Pb7SiTe8 (Fm-3m, #225), Pb–Te exchange defect, charge: 0 by ML-r2SCAN+rVV10 => defect formation energy E_form of a closely spaced antisite pair 1.9 eV